According to ML-r²SCAN+rVV10, amorphous Si–Ta–B–O (18.5 at.% Si, 9.7 at.% Ta, 4.2 at.% B and 67.6 at.% O) (remark: a learned potential made the glass) has a Young's modulus of 63 GPa. At the ML-r²SCAN+rVV10 level, bilayer CuBr(OH) (remark: this method failed a lab check) shows a work of separation of 0.389 J/m². At the ML-r²SCAN level, LuSO4 (I41/a) shows a hole mass of 5.0 m_e. At the ML-r²SCAN+rVV10 level, C20H19Cl (Pc) shows a hole mass of 7.5 m_e. According to ML-HSE06, Bi₃AsO₇(001) surface (P-1) (from the bulk band edges) has an ionization energy of 6.28 eV. At the ML-r²SCAN level, NaLiPt2I2O12 (P21/m) shows an estimated band gap of 1.87 eV. According to ML-r²SCAN, amorphous SiO2/HfO2 with an oxide layer of 50% Nd and 50% P (remark: a learned potential made the glass; this method failed a lab check; the HfO2 is largely crystalline) has a threshold shift of -0.439 V. According to ML-r²SCAN+rVV10 with HSE06 band edges, SrSiO₃ (10-1) (C2/c)/MoTe₂ (0001) (P6₃/mmc), lattice match 2 has a valence offset (film less substrate) of -3.17 eV.